Approximate values from a learned model for possibly hypothetical materials

ML-r2SCAN+rVV10 gives NbRh2Br2 (2L) (remark: this method failed a lab check) a work of separation of 0.307 J/m².
ML-r2SCAN+rVV10 predicts that bilayer LiC3H3O3 (remark: this method failed a lab check) has a work of separation of 0.352 J/m².
ML-r2SCAN+rVV10 gives VCoSe4 (2L) (remark: this method failed a lab check) a work of separation of 0.392 J/m².
ML-r2SCAN+rVV10 gives LuBr3 (2L) (remark: this method failed a lab check) a work of separation of 0.180 J/m².
ML-r2SCAN+rVV10 gives bilayer SnBi2Se4 (remark: this method failed a lab check) a work of separation of 0.297 J/m².
ML-r2SCAN+rVV10 predicts that bilayer YTe3 (remark: this method failed a lab check) has a work of separation of 0.380 J/m².
ML-r2SCAN+rVV10 gives Sb2ZnF5(FH) (2L) (remark: this method failed a lab check) a work of separation of 0.314 J/m².